Values estimated by a neural network for known or invented materials:

compound  space group  functional  result
Hf2Mn3Pt  R-3m  ML-r²SCAN  bulk modulus 126 GPa
I-42d CuAlTe2(110) on Fd-3m La2Hf2O7(110)  -  ML-r2SCAN+rVV10 with HSE06 band edges  valence offset (film less substrate) 2.89 eV